Ru₃Cu₃Zn₂ (Pmmm, no. 47) was studied in ML-r²SCAN, where its B/G equals 2.8.
Within ML-r²SCAN, Co5Si (C2/m) is found to have a DOS at the Fermi level of 0.7 per eV per atom.
Within ML-r²SCAN, SrMg₃O₄ (Pm3̄m, no. 221) (calculated at 300 K) is found to have a phonon frequency below which 90% of the heat is carried of 360 cm⁻¹.
HoRh₃Al (Pm3̄m, no. 221) was studied in ML-r²SCAN, where its highest phonon frequency ω_max equals 363 cm⁻¹.
SnReCl6 (P-3) was studied in ML-r²SCAN with spin–orbit coupling, where its conduction band spin splitting parameter αc equals 0.000 eV Å.
Within ML-r²SCAN with spin–orbit coupling, Mg₂ZnCdTe₂Se₂ (I2₁2₁2₁, no. 24) is found to have a spin splitting ΔCB of 0 meV.
Mg₂Au₄AgAl (P3̄m1, no. 164) was studied in ML-r²SCAN, where its volume-normalized absorption cross section of a small nanosphere in water (700–1350 nm) equals 3.3 μm²/μm³.
InBiAs2 (I-42d) (at 300 K) was studied in ML-r²SCAN+rVV10, where its phonon frequency below which 90% of the heat is carried equals 80 cm⁻¹.
MgSi₂B₁₂ (Cm, no. 8) was studied in ML-HSEsol, where its atomic volume equals 9.2 Å3/atom.
Within ML-r²SCAN+U, Tb₂Co(SO₄)₂(HfO₃)₂ (P1̄, no. 2) (calculated at 300 K) is found to have a lattice thermal conductivity along the c axis of 2.2 W/m·K.
Li3Ac5H2Pt5O20 (Imma) was studied in ML-r²SCAN, where its ΔE to next CB equals 0.1 eV.
BiBaOSe (P2₁, no. 4) was studied in ML-r²SCAN, where its ΔE to next CB equals 0.3 eV.